Surrogate-model predictions

[ML-estimated r2SCAN+rVV10] I41/amd Zr9S2(101) on Pnma Sn2S3(001) (remark: this method failed a lab check: work of separation): interfacial work of separation = 3.7 J/m²